Within ML-r2SCAN, C11H14N4 (P-1) is found to have a high-frequency dielectric constant ε∞ of 2.86.
Within ML-r2SCAN, Li2Ra2Ge2O7 (P-3m1) is found to have a r2SCAN high-frequency relative permittivity of 3.21.
Ba2Zn2SbAsF2 (P6_3/mmc) was studied in ML-HSE06, where its high-frequency dielectric constant ε∞ equals 7.40.
Nd3YO6 (Cmc2_1) was studied in ML-HSE06, where its high-frequency dielectric constant ε∞ equals 3.83.
AgMgInSe3 (Pnma) was studied in ML-r2SCAN, where its r2SCAN high-frequency relative permittivity equals 6.37.
NiLaFeSnO6 (Pc) was studied in ML-HSE06, on the structure from r²SCAN+U, where its high-frequency dielectric constant ε∞ equals 4.80.
FeTeO3 (R-3) was studied in ML-r²SCANh, where its high-frequency dielectric constant ε∞ equals 4.14.
MgCdTeSe (R3m) was studied in ML-HSE06, where its high-frequency dielectric constant ε∞ equals 5.62.